Properties predicted by machine learning (not simulated directly):

When the RuO2 (110)–MoSi2N4 monolayer interface is calculated with ML-r2SCAN+rVV10, the Wad (unrelaxed) is 0.4 J m⁻². When the Ta (110)–SnS monolayer interface is calculated with ML-r2SCAN+rVV10, the Wad (unrelaxed) is 4.6 J m⁻². When the NiSi2 (111)–arsenene monolayer interface is calculated with ML-r2SCAN+rVV10, the Wad (unrelaxed) is 0.7 J m⁻². When the W (100)–SnSe monolayer interface is calculated with ML-r2SCAN+rVV10, the Wad (unrelaxed) is 4.5 J m⁻².